Predictions of a model fitted to DFT.

With ML-DFT (r2SCAN), we obtain for Sc2VSi2 in P2221 a resistivity ρ at 300 K of 125 μΩ cm.